CaAsCuTe3 (space group #11), at 300 K
functional: ML-r2SCAN+rVV10
percentage of lattice thermal conductivity from wave-like tunnelling: 26.5

Ra4Ge3ScO9 (space group #223), at 300 K
functional: ML-r2SCAN
percentage of lattice thermal conductivity from wave-like tunnelling: 13.7

Eu2Ge8H3RhBr8 (space group #70), at 300 K
functional: ML-r2SCAN+rVV10
percentage of lattice thermal conductivity from wave-like tunnelling: 28.4

TiBiAgS4 (space group #74), at 300 K
functional: ML-r2SCAN
percentage of lattice thermal conductivity from wave-like tunnelling: 24.7

Ca2FeTaO6 (space group P21/c), at 300 K
functional: ML-r2SCAN
percentage of lattice thermal conductivity from wave-like tunnelling: 11.9

CsTlSe2O8 (space group #148), at 300 K
functional: ML-r2SCAN
percentage of lattice thermal conductivity from wave-like tunnelling: 25.5

PtBaCl6 (space group #163), at 300 K
functional: ML-r2SCAN+rVV10
percentage of lattice thermal conductivity from wave-like tunnelling: 16.6

VLaSe3 (space group #62), at 300 K
functional: ML-r2SCAN+rVV10
percentage of lattice thermal conductivity from wave-like tunnelling: 9.5

Ga2Ca3As4 (space group #15), at 300 K
functional: ML-r2SCAN
percentage of lattice thermal conductivity from wave-like tunnelling: 15.2

CoZn2F6 (space group #14), at 300 K
functional: ML-r2SCAN+U
percentage of lattice thermal conductivity from wave-like tunnelling: 15.8

LaTaO4 (space group Pbcm), at 300 K
functional: ML-r2SCAN
percentage of lattice thermal conductivity from wave-like tunnelling: 17.4

Zn3SeS2 (space group #9), at 300 K
functional: ML-r2SCAN
percentage of lattice thermal conductivity from wave-like tunnelling: 1.1

CuHgO2 (space group #186), at 300 K
functional: ML-r2SCAN
percentage of lattice thermal conductivity from wave-like tunnelling: 3.5

Y2K2B2TeO10 (space group #14), at 300 K
functional: ML-r2SCAN
percentage of lattice thermal conductivity from wave-like tunnelling: 14.3

Ga2Li6TeO9 (space group #9), at 300 K
functional: ML-r2SCAN
percentage of lattice thermal conductivity from wave-like tunnelling: 10.5

Ni3Cs2P4O12F4 (space group #4), at 300 K
functional: ML-r2SCAN
percentage of lattice thermal conductivity from wave-like tunnelling: 24.6

LaYBa2O6 (space group #225), at 300 K
functional: ML-r2SCAN+U
percentage of lattice thermal conductivity from wave-like tunnelling: 23.4

C15H10Br2O (space group #2), at 300 K
functional: ML-r2SCAN
percentage of lattice thermal conductivity from wave-like tunnelling: 17.0

RhVSr2O6 (space group #12), at 300 K
functional: ML-r2SCAN+U
percentage of lattice thermal conductivity from wave-like tunnelling: 18.0

PbGaO4Tl (space group #62), at 300 K
functional: ML-r2SCAN
percentage of lattice thermal conductivity from wave-like tunnelling: 20.8

Ba2SiTe2Se2 (space group #11), at 300 K
functional: ML-r2SCAN+rVV10
percentage of lattice thermal conductivity from wave-like tunnelling: 8.3

BeO (space group #160), at 300 K
functional: ML-r2SCAN
percentage of lattice thermal conductivity from wave-like tunnelling: 0.0

Sr3Ba2Sb4 (space group #14), at 300 K
functional: ML-r2SCAN
percentage of lattice thermal conductivity from wave-like tunnelling: 13.6

CdAu2SiTe4 (space group #121), at 300 K
functional: ML-r2SCAN+rVV10
percentage of lattice thermal conductivity from wave-like tunnelling: 15.7

BiYO3 (space group C2/c), at 300 K
functional: ML-r2SCAN
percentage of lattice thermal conductivity from wave-like tunnelling: 20.1

GaAlTeO6 (space group #163), at 300 K
functional: ML-r2SCAN
percentage of lattice thermal conductivity from wave-like tunnelling: 2.9

Ga4Sc3LaBa8Se20 (space group #36), at 300 K
functional: ML-r2SCAN+rVV10
percentage of lattice thermal conductivity from wave-like tunnelling: 18.6

Bi2CaTe4 (space group #166), at 300 K
functional: ML-r2SCAN
percentage of lattice thermal conductivity from wave-like tunnelling: 5.4

Pt2CsS3 (space group #166), at 300 K
functional: ML-r2SCAN+rVV10
percentage of lattice thermal conductivity from wave-like tunnelling: 3.1

La2BaS4 (space group #62), at 300 K
functional: ML-r2SCAN+rVV10
percentage of lattice thermal conductivity from wave-like tunnelling: 10.3

Al2SrSb2O7 (space group #155), at 300 K
functional: ML-r2SCAN
percentage of lattice thermal conductivity from wave-like tunnelling: 5.0

K3Sc(BO3)2 (space group P-3m1), at 300 K
functional: ML-r2SCAN
percentage of lattice thermal conductivity from wave-like tunnelling: 20.9